compound & method & grain-boundary segregation free energy ΔG_seg [eV] \\
\hline
Pt alloyed with F (T = 750 K) & ML-r²SCAN & -0.6 \\
W alloyed with Os (T = 700 K) & ML-r²SCAN & -1.2 \\
Ni alloyed with C (T = 500 K) & ML-r²SCAN & -0.8 \\
Mo alloyed with Ir (T = 650 K) & ML-r²SCAN & -1.3 \\
Rh alloyed with H (T = 600 K) & ML-r²SCAN & -0.4 \\
Cl impurity in HCP Co at T = 450 K & ML-r²SCAN & -1.1 \\
Ti alloyed with Tc (T = 600 K) & ML-r²SCAN & -0.4 \\
Al alloyed with W (T = 900 K) & ML-r²SCAN & -0.3 \\
Rh alloyed with Cr (T = 750 K) & ML-r²SCAN & -0.1 \\
Cu alloyed with Tc (T = 650 K) & ML-r²SCAN & -0.3 \\
Co alloyed with Ga (T = 900 K) & ML-r²SCAN & -0.2 \\
La in Pt at 450 K & ML-r²SCAN & -1.4 \\
Au alloyed with Se (T = 800 K) & ML-r²SCAN & -0.5 \\
Mo impurity in HCP Co at T = 700 K & ML-r²SCAN & -0.2 \\
Br in Ti at 850 K & ML-r²SCAN & -0.5 \\
Ir alloyed with C (T = 500 K) & ML-r²SCAN & -1.2 \\
Ni alloyed with Zn (T = 750 K) & ML-r²SCAN & -0.2 \\
Al alloyed with Ta (T = 500 K) & ML-r²SCAN & -0.3 \\
Ti alloyed with Sn (T = 750 K) & ML-r²SCAN & -0.2 \\
Tc in Ni at 400 K & ML-r²SCAN & -0.2 \\
Mo alloyed with Sn (T = 600 K) & ML-r²SCAN & -0.9 \\
Mo alloyed with Fe (T = 550 K) & ML-r²SCAN & -0.6 \\
Mo in Al at 650 K & ML-r²SCAN & -0.3 \\
Ta alloyed with Au (T = 700 K) & ML-r²SCAN & -0.5 \\